Machine-learning estimates, not calculations

1. CaF₂ in Fm-3m, no. 225, Sn_Ca–Re_Ca pair: estimated hybrid DFT (HSE06) (remark: shallow levels aren't counted) transition level below conduction band (+3/+1) 4.7 eV
2. alpha-GaN, Te_N–P_N pair: ML-hybrid DFT (HSE06) binding energy (positive if they attract) (P_N(+1) + Te_N(+2) → P_N–Te_N(+3)) 0.67 eV
3. α-Ge, Fᵢ–Mg_Ge pair: ML-predicted hybrid DFT (HSE06) binding energy (positive if they attract) (Fermi level at mid-gap) 0.8 eV
4. sapphire (Al₂O₃), Cuᵢ–Se_O pair: surrogate hybrid DFT (HSE06) (remark: shallow levels aren't counted) transition level above valence band (+4/+3) 0.51 eV
5. zinc-blende InP in F-43m, no. 216, vanadium interstitial migration, 5+ charge state: ML-predicted hybrid DFT (HSE06) migration barrier 2.29 eV
6. bcc Mo in Im-3m, no. 229, diffusion of Mo-site Na via Mo vacancies: estimated DFT (r2SCAN) migration barrier 1.58 eV
7. HfO₂ in Pca2₁, no. 29, Naᵢ–Si_Hf pair: surrogate hybrid DFT (HSE06) (remark: shallow levels aren't counted) transition level above valence band (+1/-1) 4.87 eV
8. bulk 2H-WS₂ in P6₃/mmc, no. 194, Li interstitial migration, 1+ charge state: ML-predicted DFT (r2SCAN) migration barrier 0.58 eV
9. monoclinic ZrO2 in P21/c, Ti on Zr's site next to interstitial Fe: estimated hybrid DFT (HSE06) binding energy (positive if they attract) (Ti_Zr(-1) + Fe_i(-1) → Ti_Zr–Fe_i(-2)) 0.4 eV
10. rutile TiO2 in P42/mnm, O on Ti's site next to a vacancy of Ti: ML-predicted hybrid DFT (HSE06) (remark: shallow levels aren't counted) transition level above valence band (-5/-6) 2.97 eV
11. diamond cubic Si, Crᵢ–P_Si pair: estimated hybrid DFT (HSE06) (remark: shallow levels aren't counted) transition level above valence band (+2/+1) 0.57 eV
12. bixbyite In₂O₃ in Ia-3, no. 206, W_In–Be_In pair: ML-hybrid DFT (HSE06) binding energy (positive if they attract) (between neutral defects) 2.91 eV